Rough figures, taken from calculations and perturbed at random

crystal  symmetry  system  functional  remark  result
silicon  -  Zn on a lattice site complexed with a Co interstitial  approximate HSE  -  E_bind for neutral pair from neutral constituents (isolated defects minus complex) 2.09 eV
diamond-cubic Ge  Fd-3m  N on Ge's site next to interstitial H  approximate HSE  N_Ge–H_i(-1) may not be converged  E_bind for E_F at the CBM (isolated defects minus complex) 1.65 eV
gallium nitride  -  Ga-site Ge complexed with N-site O  approximate HSE  -  E_bind for Ge_Ga^• + O_N^• + 2 e⁻ → (Ge_Ga–O_N)^× (isolated defects minus complex) 0.63 eV
monoclinic zirconia  -  O-site C complexed with Zr-site Sr  approximate HSE  C_O–Sr_Zr(+4) is lower with its parts further apart; the host may rearrange around C_O–Sr_Zr(+4); C_O–Sr_Zr(+4) may not be converged; C_O(+6) may not be converged  E_bind for C_O^•••••• + Sr_Zr′′ → (C_O–Sr_Zr)^•••• (isolated defects minus complex) 2.99 eV
gallium arsenide  -  As-site Te complexed with the Ga vacancy  approximate HSE  v_Ga can rearrange into a lower defect  E_bind for Te_As^• + V_Ga′′′ → (Te_As–V_Ga)′′ (isolated defects minus complex) 1.53 eV
3C-silicon carbide  -  C vacancy complexed with a H interstitial  approximate HSE  -  E_bind for neutral pair from neutral constituents (isolated defects minus complex) 3.11 eV
low quartz (silica)  -  Si-site Zr complexed with a F interstitial  approximate HSE  Zr_Si–F_i(+1) can rearrange into a lower defect; Zr_Si–F_i can rearrange into a lower defect; the host may rearrange around Zr_Si–F_i(+1); F_i(+1) can rearrange into a lower defect; F_i can rearrange into a lower defect  E_bind for Zr_Si^× + F_i^• → (Zr_Si–F_i)^• (isolated defects minus complex) 0.85 eV
alpha-alumina  -  Al-site Mg complexed with Al-site Zn  approximate HSE  -  E_bind for neutral pair from neutral constituents (isolated defects minus complex) 0.01 eV
HfO2  Pca21  N on O's site next to Ta on Hf's site  approximate HSE  -  E_bind for N_O^•• + Ta_Hf^• → (N_O–Ta_Hf)^••• (isolated defects minus complex) -0.44 eV